Surrogate-model predictions

Formula & Symmetry & System & Theory & Migration barrier [eV] \\
\hline
Al2O3 & C2/m & Y migration by the interstitial mechanism, θ-phase, charge +3 & ML-estimated r²SCAN & 1.4 \\